Estimates for ideal, clean interfaces

We ran ML-estimated r2SCAN+rVV10 on LaRh2 (100) with a K (100) overlayer and found that its work of separation is 1.12 J/m².